Estimates, from a fitted model

Columns: ML-estimated Young modulus [gigapascals]; ML-estimated polycrystalline bulk modulus [GPa]; ML-estimated thermal conductivity [W/(m K)]
Hf1.8Ni2Sn1.2: 190 150 12
In0.9Si0.1: 22 44 38
Zr2CSi: 260 160 29
Be2ZrMgO5: 250 160 5.1
Ni2Ga2Nd3N3 (space group I4/mmm): 160 120 11
MgB1.89C0.11: 270 140 63
YCl4O2: 25 21 1.7
Si2Os: 300 220 20
Ti0.66Hf0.34N: 440 290 43
DyCu2Si3GePt: 160 130 20
Cu6In5: 100 90 65
YbHgCuS3: 61 65 1.0
Ti6B4S7N3: 150 90 14
TiTeRh (space group F-43m): 110 120 4.0
RuCu2: 190 180 53
Ta0.33Fe0.132Co0.088Al0.45: 270 180 7.2
Ti0.99Ga0.01: 120 110 21
Mo2TbSiC: 230 170 17
Nd2Ge2O7: 150 130 2.2
Y4Si4Fe2GeNi2: 170 110 2.4
TiNbMo: 150 180 28
Co2B5O9Cl (space group Pnn2): 190 130 6.2
In0.02Ga1.98O3: 220 180 11
Pr3K11P6Bi2O28: 64 50 1.0
ZnCo2: 160 150 43
Zn3YBa2O7: 130 110 2.0
Tb0.667Yb0.667Lu0.667Si1.7Ge0.3O7: 190 150 3.9
Pt0.81Rh0.19: 200 270 53
ZrB4Mo4N: 460 290 32
AuAl9Ca: 100 78 32
Ba2Sr3Mg6Ti8O27: 220 150 1.8
TlPO2: 34 24 2.1